Learned estimates of DFT results for known or invented materials (not calculations).

Calculations on orthorhombic K2Th2Se5 (Cmcm, no. 63) with ML-HSE06 yield an estimated VBM–CBM gap of 2.46 eV. Calculations on amorphous Si44Al29Hf27 oxynitride with 19% N with ML-r2SCAN with HSE06's shift (remark: a learned potential made the glass; this method failed a lab check) yield an estimated Tauc gap energy ET of 4.80 eV. With ML-r2SCAN, we obtain for triclinic Y8Fe8TePd3 (P1, no. 1) a formation enthalpy of -0.32 eV/atom. With ML-r2SCAN, we obtain for monoclinic Y2CoC2 (C2/m, no. 12) a plasma frequency of 1.83 eV. Calculations on monoclinic Ca2BeSbAs (P2_1/m, no. 11) with ML-r2SCAN+rVV10 (remark: without LO-TO splitting) yield an ω_max(Γ) of 524 cm⁻¹. Calculations on monoclinic Hg2MnPtO6 (C2/m, no. 12) with ML-HSE06 yield an estimated VBM–CBM gap of 1.94 eV. Calculations on triclinic SbB3Se6 (P-1, no. 2) with ML-HSE06 yield an estimated VBM–CBM gap of 2.51 eV. Calculations on Pd (111) on ScPO4 (100) with ML-r2SCAN+rVV10 (remark: this method failed a lab check) yield a work of separation (WoS) of 0.76 J/m².